Machine-learning estimates for known or invented materials (not calculations).

ML-r2SCAN on a learned potential's paths run on Cd₃GeO (Pm-3m), Cd diffusion via vacancies, ion charge: 2, path: the easiest finished: migration barrier = 0.3 eV
ML-r2SCAN+rVV10 run on melt-quenched amorphous SiO₂-B₂O₃-TiO₂ (molar ratio 78.3:8.7:13) (remark: a learned potential made the glass) finished: density = 2.3 g/cm³
ML-r2SCAN+rVV10 run on CdReBiTeBr₄Cl₃ (P3m1) finished: estimated band gap = 1.6 eV
ML-r2SCAN meta-GGA run on Cd3Fe on amorphous SiO2 (remark: a learned potential made the glass) finished: unrelaxed work of separation = 0.1 J/m²
ML-r2SCAN with HSE06's shift run on melt-quenched amorphous Al₂O₃-Ta₂O₅-TiO₂ (molar ratio 40.4:35.1:24.6) (remark: a learned potential made the glass; this method failed a lab check) finished: estimated Tauc gap = 4.5 eV
ML-r2SCAN meta-GGA run on ZnCd₂Si₂GeP₂N₄ (P2), paired Cd-on-Zn and Zn-on-Cd antisites, charge: 0 finished: energy to exchange two nearby atoms = 0.0 eV
ML-r2SCAN meta-GGA run on Dy2Cr2C3 (P-3m1), (10-13) surface finished: surface energy = 1.7 J/m²
ML-r2SCAN+U run on RbFeCl2F (P4/mmm) finished: mean electron mass = 4 electron masses
ML-r2SCAN+rVV10 run on KNaTe (P4/nmm), at 300 K finished: isotopically pure lattice thermal conductivity = 2.1 W/(m K)
ML-r2SCAN meta-GGA run on Au5In4 (P63/mcm), (10-10) surface finished: adsorption energy of CH3 by r2SCAN = 0.8 eV
ML-RPBE run on Sr3Mg3Ga4O12 (I4/mmm), (110) surface finished: adsorption energy of H by RPBE = -0.3 eV
ML-r2SCAN+rVV10 run on Th(CO₃)(OH)₂ (Pbcm) finished: mean electron mass = 8 electron masses
ML-r2SCAN meta-GGA run on Ca3PN (Pm-3m) finished: electronic permittivity = 7.4
ML-r2SCAN+rVV10 with HSE06 band edges run on CsCl-type TiTc(100) on rhombohedral NaInS₂(10-14), fit 2 (remark: this method failed a lab check) finished: electron barrier = 0.2 eV
ML-r2SCAN+rVV10 run on Cd(0001) on BaO-ended BaZrO3(001) (cubic perovskite structure) (remark: this method failed a lab check) finished: work of separation = 0.6 J/m²
ML-r2SCAN meta-GGA run on Ho2Ti5NiGe4Pd8 (Fmm2) finished: energy of formation = -0.7 eV per atom
ML-HSE06+SOC run on interface of In₀.₃₁₂₅Al₀.₃₁₂₅Ga₀.₃₇₅As₀.₇₅Sb₀.₂₅ with In₀.₇₅Al₀.₁₈₇₅Ga₀.₀₆₂₅As, strained to CdTe (001) (remark: this method failed a lab check) finished: electron barrier from the first layer into the second = -0.2 eV
ML-r2SCAN meta-GGA run on CrMo2As6 (Pnnm) (remark: without LO-TO splitting) finished: top optical phonon = 318 cm⁻¹
ML-r2SCAN+U run on Na2MnF4 (I4/mmm), (001) surface, from the bulk band edges finished: ionization potential = 4.6 eV
ML-DFT (PBEsol) run on BaGeIrPd (P6₃mc) finished: bulk modulus = 86 GPa
ML-r2SCAN+rVV10 run on Mo(110) on NbO(110) (niobium monoxide structure) (remark: this method failed a lab check) finished: work of separation = 3.7 J/m²
ML-r2SCAN meta-GGA run on Hf₂UTi₃Zn₁₈ (P4/mmm) finished: energy of formation = -0.2 eV per atom
ML-r2SCAN+U run on Cu2NiSnO4 (P2/m) (remark: without LO-TO splitting) finished: top optical phonon = 711 cm⁻¹
ML-DFT (PBEsol) run on Ir₂AlGe (Fm-3m) finished: energy of formation = -0.4 eV per atom